Estimated by a model fitted to DFT

Q: What does surrogate HSE06 give for the nearest-neighbour configuration of interstitial Li and substitutional Na on the Al site in α-Al2O3?
A: The binding energy (positive if they attract) (Fermi level at mid-gap) is 1.24 eV.

Q: What does ML-estimated HSE06 give for Ba on Sc's site next to Sn on Sc's site in bixbyite Sc2O3 (remark: shallow levels aren't counted)?
A: The (+1/0) level measured from the valence band maximum is 0.99 eV.

Task: estimate the ML-predicted HSE06 result for As on Y's site next to interstitial Cl in cubic Y2O3 (space group Ia-3).
Answer: charge-conserving binding energy for As_Y(-2) + Cl_i(-1) → As_Y–Cl_i(-3) 0.23 eV

Q: What does ML-predicted r2SCAN give for C on As moving with a neighbouring V_As [+2] in AlAs (zinc-blende)?
A: The energy barrier for diffusion (excluding formation) is 2.37 eV.

Task: estimate the ML-estimated HSE06 result for a complex of copper in place of one calcium atom and substitutional silicon on the fluorine sublattice in fluorite CaF2 (remark: shallow levels aren't counted).
Answer: +2/0 charge-state transition energy above the VBM 4.72 eV

Q: What does ML-estimated HSE06 give for a nearest-neighbor pair of an extra, interstitial Fe atom and Be on the Si site in beta-Si3N4 (space group P63/m)?
A: The pair binding energy for a Fermi level at the conduction band's bottom is -0.3 eV.

Q: What does ML-HSE06 give for the N_O-Se_N pair in Si2N2O (space group Cmc21)?
A: The binding energy (positive if they attract) (N_O(-1) + Se_N(-1) → N_O–Se_N(-2)) is -0.32 eV.

Q: What does ML-predicted HSE06 give for the 1NN complex of the Sb_Ge substitutional defect with Sn at a site normally held by Ge in rutile GeO2?
A: The complex binding energy, Sb_Ge(+1) + Sn_Ge(0) → Sb_Ge–Sn_Ge(+1) is -0.05 eV.

Task: estimate the ML-r2SCAN result for N substituting O and migrating via a O vacancy [+1] in monoclinic HfO2.
Answer: activation energy for migration 2.26 eV

Task: estimate the ML-estimated HSE06 result for Si in place of one Sn atom paired with a V_Sn vacancy in cassiterite (SnO2).
Answer: charge-conserving binding energy for Si_Sn(0) + v_Sn(-3) → Si_Sn–v_Sn(-3) 0.98 eV

Q: What does estimated HSE06 give for the Zn_Si substitutional defect directly beside the Sn-on-Si substitution in α-quartz SiO2?
A: The binding energy (positive if they attract) (Sn_Si(0) + Zn_Si(-2) → Sn_Si–Zn_Si(-2)) is 0.08 eV.

Q: What does ML-HSE06 give for the nearest-neighbour configuration of Li occupying one Zn site and an interstitial Na atom in wurtzite ZnO (space group P63mc)?
A: The binding energy (Fermi level at the valence band's top) is 0.69 eV.